These calculated values have been blurred a little, so none is exact.

If you need the electron barrier for Ti3AlC2 on diamond(001) (remark: this method failed its lab check), approximate r2SCAN with HSE06 band edges gives 4.39 eV.
In this work, the electron barrier for the Nb$_{5}$Si$_{3}$–Si(100) interface, with Cl segregated at the interface (remark: this method failed its lab check) at the approximate r2SCAN with HSE06 band edges level is about 0.2 eV.
For reference, the approximate r2SCAN with HSE06 band edges electron barrier for the WIr$_{3}$–GaN(0001) interface (remark: this method failed its lab check) is 1.3 eV.
The approximate r2SCAN+rVV10 with HSE06 band edges functional places the electron barrier for MgO(110) (rock salt type) with a Rh(001) overlayer at 3.41 eV.
If approximate r2SCAN with HSE06 band edges is used for CaSi on CdS(0001) (remark: this method failed a lab check: a barrier's change between two contacts on one III–V crystal; this method failed a lab check: a barrier's change between two nitrides or other such compounds on Si or Ge), the resulting electron barrier is about 0.2 eV.
The electron barrier that approximate r2SCAN with HSE06 band edges assigns to the V$_{5}$Si$_{3}$–Si(110) interface (remark: this method failed its lab check) is -0.35 eV.
For the electron barrier for Pm-3m LaMg(110) on F-43m ZnS(110) (remark: this method failed a lab check: a barrier's change between two metals on one substrate), the approximate r2SCAN+rVV10 with HSE06 band edges value is 1.01 eV.
